# ML estimates for possibly hypothetical materials

When Al₉Sb₇Te₃ (space group P4̄) is calculated with ML-r2SCAN, quasi-harmonic to first order, the r2SCAN-calculated average linear thermal expansivity at T = 300 K is 5.7 ppm/K.
We ran ML-DFT-r2SCAN on FeAg (space group I4/mmm) and found that its αV/3 at 300 K is 17.0 ppm/K.
We ran ML-r2SCAN, quasi-harmonic to first order on ZnSc₂Te₄ (space group Fd3̄m) and found that its r2SCAN-calculated average linear thermal expansivity at T = 300 K is 10.1 ppm/K.
We ran ML-r2SCAN, quasi-harmonic to first order on SbV₂ (space group Cmce) and found that its r2SCAN-calculated average linear thermal expansivity at T = 300 K is 11.9 ppm/K.
We ran ML-r2SCAN, quasi-harmonic to first order on Cr₃CoPt₂ (space group R32) and found that its r2SCAN-calculated average linear thermal expansivity at T = 300 K is 11.6 ppm/K.
We ran ML-DFT-r2SCAN on CsO₃ (space group P2₁/c) and found that its αV/3 at 300 K is 35.6 ppm/K.
We ran ML-r2SCAN, quasi-harmonic to first order on Nb₃AlB₈ (space group P6/mmm) and found that its r2SCAN-calculated average linear thermal expansivity at T = 300 K is 7.0 ppm/K.
When Cu₂BeSnSe₄ (space group I4̄2m) is calculated with ML-DFT-r2SCAN, the αV/3 at 300 K is 9.8 ppm/K.
When Al₂SbAs (space group P4̄m2) is calculated with ML-r2SCAN+rVV10, the αV/3 at 300 K is 4.5 ppm/K.
We ran ML-DFT-r2SCAN on Ti₆Ta₂N (space group P4₂/mnm) and found that its αV/3 at 300 K is 6.4 ppm/K.
We ran ML-r2SCAN, quasi-harmonic to first order on Hf₃GeO₈ (space group I4̄2m) and found that its r2SCAN-calculated average linear thermal expansivity at T = 300 K is 7.2 ppm/K.
When Sn₂PbO₅ (space group P2/c) is calculated with ML-r2SCAN+rVV10, the αV/3 at 300 K is 5.7 ppm/K.